Neural-network predictions for materials that may not exist (not simulated directly).

ML-HSE06+SOC run on InP0.75As0.25/Ge interface (substrate: InAs(001)) (remark: this method failed a lab check) finished: electron barrier from the first layer into the second = -0.3 eV
ML-HSE06+SOC run on In0.25Ga0.75As0.75Sb0.25/Al0.625In0.375As interface (substrate: InP(001)) (remark: this method failed a lab check) finished: electron barrier from the first layer into the second = 0.5 eV
ML-HSE06+SOC run on In0.1875Al0.125Ga0.6875Sb/Al0.4375In0.5625As interface (substrate: InP(001)) (remark: this method failed a lab check) finished: electron barrier from the first layer into the second = -0.4 eV
ML-HSE06+SOC run on Sn0.125Ge0.875/Ga0.9375Al0.0625As interface (substrate: GaAs0.125P0.875(001)) (remark: this method failed a lab check) finished: electron barrier from the first layer into the second = 0.4 eV